# Estimates from a network trained on simulations for possibly hypothetical materials (not simulated directly)

| compound | symmetry | method | remark | highest zone-center phonon [cm-1] |
|---|---|---|---|---|
| In4Ta4Ge4S15O5 | P-1, triclinic | ML-DFT (r2SCAN) | without LO-TO splitting | 730 |
| CoGaAl2O6 | Cm | ML-r²SCANh | without LO-TO splitting | 812 |
| HfZr2O6 | P-31m, trigonal | ML-r²SCAN+rVV10 | without LO-TO splitting | 723 |
| VRuAs | F-43m | ML-DFT (r2SCAN) | without LO-TO splitting | 258 |